Machine-learning estimates, not calculations

P63/mmc Ti(10-11) on P63/mmc Ta2AlC(0001) by surrogate r2SCAN+rVV10 → separation work 5.07 J/m²